Surrogate-model predictions

Task: estimate the estimated r2SCAN result for diffusing As interstitials, q = +1 in GeO2 (α-quartz).
Answer: long-range migration barrier 0.82 eV

Q: What does ML-HSE06 give for F at a site normally held by N adjacent to Y occupying one Ga site in wurtzite GaN (P63mc)?
A: The defect-pair binding energy for F_N(+2) + Y_Ga(0) → F_N–Y_Ga(+2) is 0.51 eV.

Q: What does ML-r2SCAN give for interstitial Sb [+3] in anatase TiO2?
A: The activation energy for migration is 1.55 eV.

Q: What does ML-estimated HSE06 give for an interstitial vanadium atom complexed with a Si-on-N antisite defect in beta-Si$_3$N$_4$?
A: The E$_{bind}$ (Si$_\text{N}^{-1}$ + vanadium$_\text{i}^{0}$ ⇌ (Si$_\text{N}$–vanadium$_\text{i}$)$^{-1}$, > 0 is attractive) is 1.3 eV.

Q: What does surrogate HSE06 give for the In_Ge-N_i pair in Ge-I?
A: The neutral binding energy is 1.02 eV.

Q: What does ML-predicted hybrid DFT (HSE06) give for S incorporated on the O sublattice next to a vanadium interstitial defect in baddeleyite (O2Zr) (remark: shallow levels aren't counted)?
A: The (5+/3+) thermodynamic transition level below the conduction band edge is 3.74 eV.

Q: What does ML-r2SCAN give for Si_Zn with a neighbouring V_Zn [-2] in ZnTe (F-43m) (zinc-blende)?
A: The activation energy for migration is 1.54 eV.

Task: estimate the ML-r2SCAN result for S(C) diffusing via V(C) in TaC (Fm-3m) (rock-salt).
Answer: migration energy 4.84 eV